Estimates, from a fitted model

# ML-estimated coefficient of thermal expansion [10⁻⁶/K]; ML-estimated average volume per atom [Å³]; ML-estimated Debye temperature [kelvins]; ML-estimated highest phonon frequency [cm-1]
Pr₁.₉₇₇Fe₀.₀₂₈Si₀.₈₉₅₅Ge₀.₀₉₉₅O₅ = 7.6 14.30 412 970
ErAlGe = 13 19.79 337 320
SrGdClO₂ = 13 18.61 316 540
CePt₂B₂Au = 10 15.02 264 660
Sr₀.₉₄Ca₀.₀₆CO₃ = 23 12.82 414 1600
Ce₃B₂Co₇ = 11 13.41 301 550
Hf11Sc2Ga6N4 = 8.0 16.53 335 530
LiTeAsS₅ = 20 23.5 219 460
Ti₀.₈Mg₀.₂N (Fm3̄m, no. 225) = 9 9.60 887 630
TaB₀.₉₈O₀.₀₂ = 6.0 11.15 581 670
Al₃Ba₃F₁₇Li₂ = 20 12.99 370 670
BNH₉C₂ = 31 8.42 330 3300
Al0.5B0.5N = 4.3 8.38 1147 1100
CrReNi₂Rh₃ = 10 12.94 421 270
Cs₂Mg₂P₃H₂₁ = 28 13.94 270 2200
P63/mcm ZrBr2.85Cl0.02 = 28 31.1 149 270
AgYF₄ = 17 13.87 316 430
LiInS₁.₃₈O₀.₆₂ = 11 19.10 311 530
TmBe₁₃ = 9 9.41 893 880